A fitted model's guesses for materials that may not exist

Calculations on CaNiCuAl (#160) with ML-r²SCAN, quasi-harmonic to first order yield an αV/3 at 300 K (r2SCAN) of 13.7 ppm/K. With ML-r²SCANh, we obtain for Sr8Hg8SeS15 (#1) an ε∞ of 4.95. Calculations on the a-HfO2/OsSc interface with ML-r2SCAN meta-GGA (remark: a learned potential made the glass) yield a work of adhesion Wad for rigid separation of 3.83 J/m^2. With ML-r²SCAN+rVV10, we obtain for Bi4Ir2S5O5 (P21/c) a predicted bandgap of 0.27 eV. With ML-r2SCAN meta-GGA, we obtain for La2Dy3Y5Zn4Pd6 (#141) an enthalpy of formation of -0.67 eV atom⁻¹. Calculations on V2Si3O9 (#150) with ML-r²SCAN+U yield an enthalpy of formation of -2.87 eV atom⁻¹. With ML-r2SCAN meta-GGA, we obtain for RbAsSeO6 (P312) (remark: without LO-TO splitting) a highest phonon wavenumber at q = 0 (without LO–TO splitting) of 743 cm⁻¹. Calculations on amorphous SiO2/HfO2 with a mixed-oxide dipole layer (75% Y, 25% Tc) with ML-r2SCAN meta-GGA (remark: a learned potential made the glass; this method failed a lab check; the HfO2 is largely crystalline) yield a shift in threshold voltage of -0.362 V.